compound & functional & remark & Young's modulus of elasticity [GPa] \\
\hline
amorphous Ta0.47Sc0.3Zr0.19Al0.04O2.06 & ML-r2SCAN+rVV10 & a learned potential made the glass & 116 \\
amorphous Ti53Ca32La10W5 & ML-DFT (r2SCAN) & a learned potential made the glass; the modulus is about 15% above a fully relaxed glass's & 33.8 \\
amorphous silicon zirconium oxynitride (Zr/(Si+Zr) = 0.11, N/(N+O) = 0.29) & ML-r2SCAN+rVV10 & a learned potential made the glass & 113 \\
amorphous P0.2Te0.61Se0.19 & ML-r2SCAN+rVV10 & a learned potential made the glass & 18.4 \\
amorphous Zr60Ti34Al6 oxide & ML-r2SCAN+rVV10 & a learned potential made the glass & 135 \\
amorphous Ga0.38Al0.36Ge0.26O1.63 & ML-r2SCAN+rVV10 & a learned potential made the glass & 114 \\
amorphous Fe75B13Si12 & ML-DFT (r2SCAN) & a learned potential made the glass; the modulus is about 15% above a fully relaxed glass's & 166 \\
amorphous Si0.43K0.4Ga0.09Ge0.08O1.35 & ML-r2SCAN+rVV10 & a learned potential made the glass & 38.3 \\
amorphous Hf0.42Ta0.29Lu0.29O2 & ML-r2SCAN+rVV10 & a learned potential made the glass & 124 \\
amorphous Zr0.51Sr0.32Y0.1Nb0.07O1.66 & ML-r2SCAN+rVV10 & a learned potential made the glass & 95 \\
amorphous Au56Ta33Si11 oxide & ML-r2SCAN+rVV10 & a learned potential made the glass & 65 \\
amorphous Te0.7Al0.3O1.85 & ML-r2SCAN+rVV10 & a learned potential made the glass & 52.8 \\
amorphous Ti0.5Mg0.25Zr0.25O1.75 & ML-r2SCAN+rVV10 & a learned potential made the glass & 127 \\
amorphous Ni0.81Ta0.12B0.07 & ML-DFT (r2SCAN) & a learned potential made the glass; the modulus is about 15% above a fully relaxed glass's & 134 \\
amorphous Ti0.71Te0.25Al0.04O1.98 & ML-r2SCAN+rVV10 & a learned potential made the glass & 89 \\
amorphous Ag0.06Sb0.46Se0.48 & ML-r2SCAN+rVV10 & a learned potential made the glass & 22.9 \\